Machine-learned estimates follow: all values approximate what the named method would give, and none is a calculation or measurement. Some random noise has been added.

As for SnO2 (P42/mnm) with the O vacancy sitting right next to Pt at a site normally held by Sn, the pair binding strength (energy by which the neutral pair lies below its separate neutral constituents) with ML-HSE06 comes out at about 1.6 eV.
With the ML-r2SCAN functional, the segregation energy for a substitutional Bi atom at the plane of contact between TiSi and SiGe(110) (remark: an idealized interface) works out to -1.80 eV.
Estimated binding energy of the added interstitial for the complex formed when interstitial S joins the dopant-decorated vacancy S4V in germanium (remark: all defects neutral) (ML-HSE06): 1.8 eV.
According to ML-r2SCAN, the best-site segregation energy for the Ag_i defect in the interfacial region of Zr5Ge3/Ge(110) (remark: an idealized interface) equals about -1.7 eV.
The entry for an extra H atom between lattice sites with substitutional Nb on the Ga site as its nearest neighbour in GaAs records the ML-HSE06 binding energy (cost of moving the two defects far apart, all species neutral) as 1.3 eV.
We consider interstitial Cu at the interface of amorphous Ho0.7Si0.3O1.41N0.16 on Ge(001) (remark: an idealized interface; a learned potential made the glass), for which the ML-r2SCAN segregation energy (final minus initial energy as the dopant leaves the semiconductor interior for the best interface site) is about -1.42 eV.
For the Pt interstitial in the interfacial region of ScGe/SiGe(001) (remark: an idealized interface), the interfacial segregation energy at the ML-r2SCAN level of theory is -1.60 eV.
Question: For a complex of C occupying one Sb site and N at a site normally held by Sb at nearest-neighbour separation in zinc-blende GaSb, what is the pair dissociation energy (energy needed to split the neutral pair into isolated neutral defects) in ML-HSE06? Answer: 0.16 eV.
Density functional theory with ML-HSE06 puts the pair binding strength (energy by which the neutral pair lies below its separate neutral constituents) for a vacancy on the S sublattice next to the Cu-on-W substitution in monolayer WS2 at 1.8 eV.
The entry for the Ir2Si (Co2Si type)/Si(110) interface with a single Ru interstitial (remark: an idealized interface) records the ML-r2SCAN segregation energy per dopant atom as -3.1 eV.
